Estimates from a network trained on simulations for possibly hypothetical materials:

ML-r²SCAN+rVV10 run on Sc₄Bi₅ (C2/m) finished: elastic constant C12 = 40 GPa
ML-r2SCAN run on YbFeSi₂ (P4₂/m) finished: elastic constant C12 = 49 GPa
ML-r2SCAN run on Y₂PdRh₂ (Immm) finished: elastic constant C12 = 115 GPa
ML-r2SCAN run on VIrZr₂ (P4/mmm) finished: elastic constant C12 = 120 GPa
ML-r2SCAN run on NiRu₂Rh₃ (P4/mmm) finished: elastic constant C12 = 142 GPa
ML-r2SCAN run on BiTiGeO6 (P-31c) finished: elastic constant C12 = 138 GPa
ML-r²SCAN+rVV10 run on In₂Te₃Se₄ (P2₁/m) finished: elastic constant C12 = 17 GPa
ML-r2SCAN run on Sr₂MnPt₂ (Immm) finished: elastic constant C12 = 54 GPa
ML-r²SCAN+rVV10 run on C₁₀I₈AgN₃O₂ (P2/c) finished: elastic constant C12 = 10 GPa
ML-r2SCAN run on Ni₂Sn₃N₅ (C2) finished: elastic constant C12 = 107 GPa
ML-r2SCAN run on Ni₃CoSe₄ (P-43m) finished: elastic constant C12 = 31 GPa
ML-r2SCAN run on SrMg2Ga (Cmcm) finished: elastic constant C12 = 19 GPa
ML-r2SCAN run on Cr₃In₁₆Ag₃Au₈ (C2/c) finished: elastic constant C12 = 58 GPa
ML-r²SCAN+rVV10 run on LiV₃Sb₅ (P6/mmm) finished: elastic constant C12 = 37 GPa
ML-r2SCAN run on Ti₃W (Cmcm) finished: elastic constant C12 = 114 GPa
ML-r2SCAN run on Zr₃Pt₃Zn₂Al (Amm2) finished: elastic constant C12 = 138 GPa